# Machine-learning estimates for known or invented materials

With ML-DFT (r2SCAN), we obtain for an amorphous SiO2–HfO2 dielectric stack incorporating a layer of Nd–P–O with cation fractions of 50% Nd and 50% P (remark: a learned potential made the glass; this method failed a lab check; the HfO2 is largely crystalline) a ΔV_T of -0.439 V.
With ML-DFT (r2SCAN), we obtain for an amorphous SiO2–HfO2 dielectric stack incorporating a layer of In–Sr–O with cation fractions of 75% In and 25% Sr (remark: a learned potential made the glass; this method failed a lab check; the HfO2 is largely crystalline) a ΔV_T of -0.513 V.
Calculations on an amorphous SiO2–HfO2 dielectric stack incorporating a layer of Pb–Ba–O with cation fractions of 75% Pb and 25% Ba with ML-DFT (r2SCAN) (remark: a learned potential made the glass; this method failed a lab check; the HfO2 is largely crystalline) yield a ΔV_T of -1.106 V.
Calculations on amorphous SiO2/HfO2 with an oxide layer of 50% P and 50% Y with ML-DFT (r2SCAN) (remark: a learned potential made the glass; this method failed a lab check; the HfO2 is largely crystalline) yield a ΔV_T of -0.332 V.
Calculations on an amorphous SiO2–HfO2 dielectric stack incorporating a layer of Nd–Ba–O with cation fractions of 75% Nd and 25% Ba with ML-DFT (r2SCAN) (remark: a learned potential made the glass; this method failed a lab check; the HfO2 is largely crystalline) yield a ΔV_T of -0.848 V.
Calculations on amorphous SiO2/HfO2 with an oxide layer of 50% Nb and 50% Sr with ML-DFT (r2SCAN) (remark: a learned potential made the glass; this method failed a lab check; the HfO2 is largely crystalline) yield a ΔV_T of -0.678 V.
With ML-DFT (r2SCAN), we obtain for amorphous SiO2/HfO2 with an oxide layer of 50% Ag and 50% Zr (remark: a learned potential made the glass; this method failed a lab check; the HfO2 is largely crystalline) a ΔV_T of -0.677 V.
With ML-DFT (r2SCAN), we obtain for an amorphous SiO2–HfO2 dielectric stack incorporating a layer of Nd–Sc–O with cation fractions of 50% Nd and 50% Sc (remark: a learned potential made the glass; this method failed a lab check; the HfO2 is largely crystalline) a ΔV_T of -0.381 V.
With ML-DFT (r2SCAN), we obtain for a-SiO2/NaO_x/a-HfO2 (remark: a learned potential made the glass; this method failed a lab check; the HfO2 is largely crystalline) a ΔV_T of -1.634 V.
With ML-DFT (r2SCAN), we obtain for an amorphous SiO2–HfO2 dielectric stack incorporating a layer of Zr–Ca–O with cation fractions of 75% Zr and 25% Ca (remark: a learned potential made the glass; this method failed a lab check; the HfO2 is largely crystalline) a ΔV_T of -0.299 V.
With ML-DFT (r2SCAN), we obtain for an amorphous SiO2–HfO2 dielectric stack incorporating a layer of Pr–U–O with cation fractions of 50% Pr and 50% U (remark: a learned potential made the glass; this method failed a lab check; the HfO2 is largely crystalline) a ΔV_T of -0.301 V.
Calculations on an amorphous SiO2–HfO2 dielectric stack incorporating a layer of La–V–O with cation fractions of 50% La and 50% V with ML-DFT (r2SCAN) (remark: a learned potential made the glass; this method failed a lab check; the HfO2 is largely crystalline) yield a ΔV_T of -0.386 V.
Calculations on amorphous SiO2/HfO2 with an oxide layer of 50% Cs and 50% V with ML-DFT (r2SCAN) (remark: a learned potential made the glass; this method failed a lab check; the HfO2 is largely crystalline) yield a ΔV_T of -1.273 V.
Calculations on an amorphous SiO2–HfO2 dielectric stack incorporating a layer of Tb–W–O with cation fractions of 50% Tb and 50% W with ML-DFT (r2SCAN) (remark: a learned potential made the glass; this method failed a lab check; the HfO2 is largely crystalline) yield a ΔV_T of -0.229 V.
Calculations on an amorphous SiO2–HfO2 dielectric stack incorporating a layer of La–Ca–O with cation fractions of 75% La and 25% Ca with ML-DFT (r2SCAN) (remark: a learned potential made the glass; this method failed a lab check; the HfO2 is largely crystalline) yield a ΔV_T of -0.736 V.
Calculations on an amorphous SiO2–HfO2 dielectric stack incorporating a layer of Ag–Al–O with cation fractions of 75% Ag and 25% Al with ML-DFT (r2SCAN) (remark: a learned potential made the glass; this method failed a lab check; the HfO2 is largely crystalline) yield a ΔV_T of -0.799 V.
Calculations on an amorphous SiO2–HfO2 dielectric stack incorporating a layer of Be–U–O with cation fractions of 50% Be and 50% U with ML-DFT (r2SCAN) (remark: a learned potential made the glass; this method failed a lab check; the HfO2 is largely crystalline) yield a ΔV_T of -0.057 V.
Calculations on an amorphous SiO2–HfO2 dielectric stack incorporating a layer of Sc–Th–O with cation fractions of 75% Sc and 25% Th with ML-DFT (r2SCAN) (remark: a learned potential made the glass; this method failed a lab check; the HfO2 is largely crystalline) yield a ΔV_T of -0.186 V.
Calculations on amorphous SiO2/HfO2 with an oxide layer of 75% Ac and 25% Lu with ML-DFT (r2SCAN) (remark: a learned potential made the glass; this method failed a lab check; the HfO2 is largely crystalline) yield a ΔV_T of -0.511 V.
With ML-DFT (r2SCAN), we obtain for amorphous SiO2/HfO2 with an oxide layer of 75% Be and 25% Y (remark: a learned potential made the glass; this method failed a lab check; the HfO2 is largely crystalline) a ΔV_T of -0.070 V.
With ML-DFT (r2SCAN), we obtain for amorphous SiO2/HfO2 with an oxide layer of 75% Rb and 25% Ho (remark: a learned potential made the glass; this method failed a lab check; the HfO2 is largely crystalline) a ΔV_T of -1.709 V.
Calculations on an amorphous SiO2–HfO2 dielectric stack incorporating a layer of Na–Sc–O with cation fractions of 50% Na and 50% Sc with ML-DFT (r2SCAN) (remark: a learned potential made the glass; this method failed a lab check; the HfO2 is largely crystalline) yield a ΔV_T of -0.969 V.
Calculations on an amorphous SiO2–HfO2 dielectric stack incorporating a layer of Be–Po–O with cation fractions of 75% Be and 25% Po with ML-DFT (r2SCAN) (remark: a learned potential made the glass; this method failed a lab check; the HfO2 is largely crystalline) yield a ΔV_T of -0.409 V.
Calculations on amorphous SiO2/HfO2 with an oxide layer of Ti with ML-DFT (r2SCAN) (remark: a learned potential made the glass; this method failed a lab check; the HfO2 is largely crystalline) yield a ΔV_T of -0.090 V.
With ML-DFT (r2SCAN), we obtain for amorphous SiO2/HfO2 with an oxide layer of 75% Ac and 25% Eu (remark: a learned potential made the glass; this method failed a lab check; the HfO2 is largely crystalline) a ΔV_T of -0.587 V.
With ML-DFT (r2SCAN), we obtain for an amorphous SiO2–HfO2 dielectric stack incorporating a layer of La–P–O with cation fractions of 50% La and 50% P (remark: a learned potential made the glass; this method failed a lab check; the HfO2 is largely crystalline) a ΔV_T of -0.490 V.
Calculations on amorphous SiO2/HfO2 with an oxide layer of 75% Ce and 25% Ti with ML-DFT (r2SCAN) (remark: a learned potential made the glass; this method failed a lab check; the HfO2 is largely crystalline) yield a ΔV_T of -0.449 V.
With ML-DFT (r2SCAN), we obtain for an amorphous SiO2–HfO2 dielectric stack incorporating a layer of Ac–Tc–O with cation fractions of 75% Ac and 25% Tc (remark: a learned potential made the glass; this method failed a lab check; the HfO2 is largely crystalline) a ΔV_T of -0.553 V.
With ML-DFT (r2SCAN), we obtain for an amorphous SiO2–HfO2 dielectric stack incorporating a layer of Al–Yb–O with cation fractions of 75% Al and 25% Yb (remark: a learned potential made the glass; this method failed a lab check; the HfO2 is largely crystalline) a ΔV_T of 0.044 V.
Calculations on an amorphous SiO2/HfO2 gate stack with 3.6×10¹⁴ cations/cm² in its WO_x dipole layer with ML-DFT (r2SCAN) (remark: a learned potential made the glass; this method failed a lab check; the HfO2 is largely crystalline) yield a ΔV_T of -0.222 V.
Calculations on an amorphous SiO2–HfO2 dielectric stack incorporating a layer of Sc–W–O with cation fractions of 75% Sc and 25% W with ML-DFT (r2SCAN) (remark: a learned potential made the glass; this method failed a lab check; the HfO2 is largely crystalline) yield a ΔV_T of -0.123 V.
Calculations on an amorphous SiO2/HfO2 stack with an oxide layer whose cations are 50% gadolinium and 50% lanthanum at a combined areal density of 3.6×10¹⁴ cm⁻² with ML-DFT (r2SCAN) (remark: a learned potential made the glass; this method failed a lab check; the HfO2 is largely crystalline) yield a ΔV_T of -0.561 V.